Approximate values from a learned model for materials that may not exist (not simulated directly)

ML-r2SCAN+rVV10 with HSE06 band edges run on Fm-3m Pd(100) on R3m InSe(0001) (remark: this method failed a lab check) finished: Ec − EF at the interface = 0.24 eV
ML-r2SCAN+rVV10 with HSE06 band edges run on I41md NbAs(001) on P63mc BeO(10-10) (remark: this method failed a lab check) finished: Ec − EF at the interface = 4.70 eV
ML-r2SCAN+rVV10 with HSE06 band edges run on I4/m Ti4O5(001) on Pnma TlF3(010) (remark: this method failed a lab check) finished: Ec − EF at the interface = -0.63 eV
ML-r2SCAN+rVV10 with HSE06 band edges run on Nb2GaC(0001)/SrSnO3(010) Schottky contact (remark: this method failed a lab check) finished: Ec − EF at the interface = 0.03 eV
ML-r2SCAN+rVV10 with HSE06 band edges run on NbGa3(001)/Hf2N2S(0001) Schottky contact (remark: this method failed a lab check) finished: Ec − EF at the interface = 0.04 eV
ML-r2SCAN+rVV10 with HSE06 band edges run on Nb3Ge(100)/LaOF(001) Schottky contact (remark: this method failed a lab check) finished: Ec − EF at the interface = 2.56 eV
ML-r2SCAN+rVV10 with HSE06 band edges run on Nb5Se4(100)/Ba3GeO(010) Schottky contact (remark: this method failed a lab check) finished: Ec − EF at the interface = 0.62 eV
ML-r2SCAN+rVV10 with HSE06 band edges run on Cu(110)/Sr2SnS4(100) Schottky contact (remark: this method failed a lab check) finished: Ec − EF at the interface = 0.83 eV
ML-r2SCAN+rVV10 with HSE06 band edges run on C2/c Ta6S(10-1) on R3m InSe(0001), fit 2 (remark: this method failed a lab check) finished: Ec − EF at the interface = 0.66 eV
ML-r2SCAN+rVV10 with HSE06 band edges run on NdPt2(110)/MgSe2(100) Schottky contact (remark: this method failed a lab check; 4f levels left out) finished: Ec − EF at the interface = 1.28 eV
ML-r2SCAN+rVV10 with HSE06 band edges run on Cr5B3(001)/Sr2ZnN2(110) Schottky contact (remark: this method failed a lab check) finished: Ec − EF at the interface = 0.05 eV
ML-r2SCAN+rVV10 with HSE06 band edges run on Ru(10-10)/CuNbO3(110) Schottky contact (remark: this method failed a lab check) finished: Ec − EF at the interface = 0.66 eV
ML-r2SCAN+rVV10 with HSE06 band edges run on BaAg5(0001)/Ga2Se3(010) Schottky contact (remark: this method failed a lab check) finished: Ec − EF at the interface = 0.81 eV
ML-r2SCAN+rVV10 with HSE06 band edges run on Fm-3m ErAs(100) on Ibam Na3AgO2(001) (remark: this method failed a lab check; 4f levels left out) finished: Ec − EF at the interface = 0.58 eV
ML-r2SCAN+rVV10 with HSE06 band edges run on tetragonal MoO2(001)/BaS3(100) Schottky contact (remark: this method failed a lab check) finished: Ec − EF at the interface = 1.35 eV
ML-r2SCAN+rVV10 with HSE06 band edges run on Zr(0001)/Gd3NbO7(010) Schottky contact (remark: this method failed a lab check; 4f levels left out) finished: Ec − EF at the interface = 0.83 eV